Estimated by a model fitted to DFT

Formula & Case & Theory & Result \\
\hline
4H-silicon carbide & complex formed by substitutional vanadium on the Si site and substitutional Te on the Si site & ML-estimated HSE06 & binding energy (positive if they attract) (Te_Si(+2) + vanadium_Si(-1) → Te_Si–vanadium_Si(+1)) 1.11 eV \\
polar orthorhombic HfO2 & 1NN complex of a vacant O site with Lu at a site normally held by Hf & ML-predicted HSE06 & energy gain upon Lu_Hf(-1) + v_O(+2) → Lu_Hf–v_O(+1) 0.72 eV \\
bixbyite Sc2O3 & vacancy of O next to interstitial Cu & surrogate HSE06 & energy released by the reaction v_O(+1) + Cu_i(+1) → v_O–Cu_i(+2) 0.36 eV \\
Hf0.5Zr0.5O2 in hafnia's polar orthorhombic form, with Hf and Zr in alternate (001) planes & C on the O site next to Cd in place of one Hf atom & ML-HSE06 & binding energy of the pair in charge state -4 -0.54 eV \\